ZnO(11-20) (P63mc) grown on GaP(100) (F-43m) by ML-r²SCAN+rVV10 (remark: this method failed a lab check) => work of separation 1.62 J/m^2
Mg2CoZn3 (R-3m), neutral vacancy on the Zn sublattice, Zn-rich growth conditions by ML-r2SCAN => formation energy 1.32 eV
amorphous SiO2/HfO2 with a mixed-oxide dipole layer (50% Al, 50% Yb, 3.6×10¹⁴ cations/cm²) by ML-r2SCAN (remark: a learned potential made the glass; this method failed a lab check; the HfO2 is largely crystalline) => threshold voltage shift -0.084 V
junction between Ga0.875In0.125As and Al0.875Ga0.125As0.8125P0.1875, coherently strained to (001)-oriented GaAs by ML-HSE06 + SOC (remark: this method failed a lab check) => conduction-band edge of Al0.875Ga0.125As0.8125P0.1875 above that of In0.125Ga0.875As 0.22 eV